Machine-learning estimates, not calculations

Q: What does surrogate DFT-HSE06 give for a defect pair of Na on the Zn site and an interstitial C atom in wurtzite zinc oxide (remark: shallow levels aren't counted)?
A: The (+/0) thermodynamic transition level above the valence band edge is 1.67 eV.

Task: estimate the surrogate DFT-HSE06 result for a defect pair of Mn on the Ga site and Na on the Ga site in hexagonal gallium nitride (remark: shallow levels aren't counted).
Answer: (2-/3-) thermodynamic transition level above the valence band edge 2.95 eV